ML-DFT-r2SCAN gives Ga5O4(SeO3)2Cl3 [C2/m] (T = 300 K) a lattice thermal conductivity without isotope scattering of 2.81 W m-1 K-1.

ML-DFT-r2SCAN predicts that CaLa2Zr2Cu2SnO12 [P1] has a κL (avg., isotopically pure, 300 K, r2SCAN-BTE) of 2.52 W m-1 K-1.

ML-DFT-r2SCAN predicts that AsO2F [Cc] (T = 300 K) has a lattice thermal conductivity without isotope scattering of 10.6 W m-1 K-1.

ML-DFT-r2SCAN predicts that Cd2OS [Cmc2_1] (T = 300 K) has a lattice thermal conductivity without isotope scattering of 2.77 W m-1 K-1.